Estimates, from a fitted model

For each compound: ML-estimated polycrystalline bulk modulus [GPa]; ML-estimated mean atomic volume [Å³]; ML-estimated melting point [kelvin]; ML-estimated Debye temperature Θ_D [K]
Al2CoO7Sm2 = 181 10.98 2000 552
GdB0.35Pd2.25Pt0.75 = 151 16.48 1700 235
SbP0.75As0.25 = 44.7 24.5 820 247
Sc0.98V0.02N0.87O0.11 = 206 11.42 2900 771
Cr2CuAg4Te4Se2 = 45.2 23.8 980 153
Na3S = 22.6 25.0 1000 305
B0.96Ga0.04H3 = 6.6 9.76 200 309
FeTe0.8464S0.0736 = 37.3 20.6 1200 199
EuCoIn5 = 65 23.0 1100 214
GdO (gadolinium(II) oxide) = 150 14.79 2800 366
Ca2NiH6 = 56 9.64 1100 533
YbPd2 = 133 17.73 1700 213
Ba2O = 15.9 41.3 1200 124
Ta0.9H0.1 = 206 16.58 2400 252
Ba3Sb2FeO9 = 116 14.28 1800 357
Ba0.1Ir0.9O2 = 250 11.42 1700 395
Rb2Cd2B4O9 = 47.0 13.94 1200 300
Ir4Ge5 = 178 15.82 1500 243
VIn3F4 = 31.5 18.39 830 207
CuHfF6 (Fm-3m) = 36.4 15.49 1300 285
MoC (molybdenum monocarbide) = 351 10.25 2900 756
Mn3Al2(ZrO4)3 = 167 11.33 2000 591
EuAlS3 = 63 21.2 1500 306
Rb3Nb3FeSe13 = 19.2 28.8 980 159
Nd4Y2Ir2O13 = 155 13.40 2100 390
TcAl3.99Pd0.01 = 125 15.37 1500 482
GaO2 = 193 10.30 1600 580
TiGaCN = 206 10.87 2000 677
Ag2VTiO5 = 109 12.21 1300 322
Na0.7La0.3Mg0.46Ti0.54Ge2O6 = 104 12.53 1400 488
Y2ZnTe4 = 42.7 32.0 1500 194
tetragonal ordered Sn0.5Ge0.5O2 (I41/a) = 229 10.48 1600 586